Estimates, from a fitted model

Typical ML-estimated electrical resistivity of Al$_{0.06}$In$_{0.94}$: 11 microhm-centimetres

Typical ML-estimated melting point of BaZn: 1012 kelvins

Typical ML-estimated refraction index of F$_6$SnSr: 1.3

Typical ML-estimated formation enthalpy per atom of BaMgS$_6$Si$_2$ (C2/c, #15): -1.4 eV atom⁻¹